Within ML-r²SCAN, Pt$_2$MgSi$_2$ (C2/m) is found to have a plasma frequency of 4.7 eV.
SnAu$_2$CaGe (P4/nmm) was studied in ML-r²SCAN, where its shear modulus equals 19 GPa.
Sn(100) on InTaO4(−111) (wolframite structure) was studied in ML-r²SCAN+rVV10 with HSE06 band edges, where its electron barrier equals 1.9 eV.
the La$_{0.5}$Y$_{0.5}$Al$_{0.5}$In$_{0.5}$O$_3$/Sr$_{0.5}$Ba$_{0.5}$TiO$_3$ heterojunction (substrate: GdScO$_3$(001)) was studied in an ML model of a dielectric-dependent hybrid + SOC (remark: this method failed a lab check), where its electron barrier from the first layer into the second equals -2.6 eV.
glassy Al$_{0.53}$Si$_{0.43}$Y$_{0.04}$O$_{0.753}$N$_{0.641}$ was studied in ML-r²SCAN (remark: a learned potential made the glass), where its static dielectric constant equals 9.
Within ML-r²SCAN+U, a neutral O vacancy in Ba6La2Ga4O15 (Cc) (O-rich) is found to have a defect formation energy of 4.3 eV.
Within ML-r²SCAN+U, the MoNi$_9$Zn$_2$S$_{10}$O$_4$ (010) surface (P1) (from the bulk band edges) is found to have an ionization potential of 6.0 eV.
Within ML-r²SCAN+rVV10, 2L-Ta$_2$CuS$_6$ (remark: this method failed a lab check) is found to have a work of separation of 0.34 J/m².